Learned estimates of DFT results for known or invented materials (not calculations).

Within ML-r2SCAN+rVV10, orthorhombic Fe3Al2Si4(010) on cubic TiPtGe(110) (remark: this method failed a lab check) is found to have an ideal work of separation (W_sep) of 3.36 J/m2.